# Predictions of a model fitted to DFT for materials that may not exist (not first-principles results)

When LiCsSiSe₃ (C2/m) is calculated with ML-r2SCAN+rVV10 shifted to the HSE06 gap, the maximum theoretical PV efficiency for a 0.5-micrometer-thick absorber (direct absorption only) is 1.3 %.

When Sc3YTe6 (Pnnm) is calculated with ML-r2SCAN+rVV10 shifted to the HSE06 gap, the maximum theoretical PV efficiency for a 0.5-micrometer-thick absorber (direct absorption only) is 12.3 %.

When Rb₄ScTiAgF₁₂ (R3) is calculated with ML-r2SCAN shifted to the HSE06 gap, the maximum theoretical PV efficiency for a 0.5-micrometer-thick absorber (direct absorption only) is 0.0 %.

We ran ML-r2SCAN shifted to the HSE06 gap on Ca₃ZnSi₂Ge₂O₁₂ (Fm3̄m) and found that its maximum theoretical PV efficiency for a 0.5-micrometer-thick absorber (direct absorption only) is 0.1 %.